* HfOsAs (space group P31m), (10-10) surface: ML-RPBE specific surface energy 1.35 J m⁻²
* NiAl(110)/tugarinovite-structured MoO₂(010) interface: ML-r2SCAN+rVV10 (remark: this method failed a lab check) work of separation W_sep 1.53 J m⁻²
* Pm-3m ScRh3(110) on Fd-3m ZnCr2O4(100): ML-r2SCAN+rVV10 (remark: this method failed a lab check) work of separation W_sep 3.02 J m⁻²
* amorphous Sb₆₆Se₃₄: ML-r2SCAN with HSE06's shift (remark: a learned potential made the glass; this method failed a lab check) estimated Tauc band gap 0.41 eV
* junction between LaInO₃ and KNbO₃ grown on KTaO₃(001): an ML model of a dielectric-dependent hybrid + SOC (remark: this method failed a lab check) conduction band lineup (KNbO₃ measured from LaInO₃) -2.17 eV
* Al₂CuLiS₄ (space group No. 36): ML-r2SCAN low-frequency dielectric constant 7.3
* ScLuAs₂ (space group No. 2): ML-r2SCAN+rVV10 (remark: without LO-TO splitting) ω_max(Γ) 253 cm^-1
* junction between GaSb₀.₈₁₂₅As₀.₁₈₇₅ and Ga₀.₆₈₇₅Al₀.₃₁₂₅As grown on GaAs(001): ML-HSE06 + SOC (remark: this method failed a lab check) conduction band lineup (Al₀.₃₁₂₅Ga₀.₆₈₇₅As measured from GaAs₀.₁₈₇₅Sb₀.₈₁₂₅) 0.05 eV
* monolayer phosphorene on PdTe2: ML-r2SCAN+rVV10 unrelaxed separation energy per unit area 0.33 J m⁻²
* Ru2Hf3Ba4 (space group Pnma), (031) surface: ML-r2SCAN vacuum work function 2.41 eV
* SrS (space group No. 225), P(S): ML-DD-RSH-CAM (remark: further charges may be stable) charge-state transition level (1-/0) referenced to the VBM 2.16 eV
* two-layer 1T-OS₂: ML-r2SCAN+rVV10 (remark: this method failed a lab check) ideal work of separation 0.215 J m⁻²
* orthorhombic GeSe(100) on an orthorhombic LaFeO₃(100) substrate: ML-r2SCAN+rVV10 with HSE06 band edges valence band lineup (GeSe measured from LaFeO₃) 2.20 eV
* GaY₃S₆ (space group No. 146), (0001) surface: ML-r2SCAN specific surface energy 0.30 J m⁻²
* MnGd₁₅Ca₈O₃₂ (space group No. 12), V(O)⁰, O-rich conditions: ML-r2SCAN E_form 4.95 eV
* SnCs₄Se₄ (space group No. 205): ML-TASK estimated band gap 3.39 eV
* ordered Cd₀.₅Zn₀.₅Se₀.₅S₀.₅ (space group No. 160): ML-G0W0 with spin-orbit coupling estimated band gap 2.17 eV
* zinc-blende CdO, Cdᵢ: ML-DD-RSH-CAM (remark: further charges may be stable) charge-state transition level (0/1+) referenced to the VBM 1.45 eV
* Al₂Mg₂Si₆C₇O₃ (space group No. 164), (0001) surface: ML-r2SCAN+rVV10 specific surface energy 2.41 J m⁻²
* UKSi₂O₇ (space group No. 127): ML-r2SCAN+U and HSE06 high-frequency dielectric constant 2.91
* Mo₂N contact to Ge(001): ML-r2SCAN with HSE06 band edges (remark: this method failed a lab check) n-type Schottky barrier 0.63 eV
* C₁₄H₈Ag₂N₈ (space group No. 2): ML-HSE06 estimated band gap 3.50 eV
* Sr7Nb(BO3)6 (space group R-3), (3-2-12) surface, from the bulk band edges: ML-HSE06 ionisation energy 3.88 eV
* Ag₂GeTeO₆ (space group No. 146): ML-r2SCAN estimated band gap 0.84 eV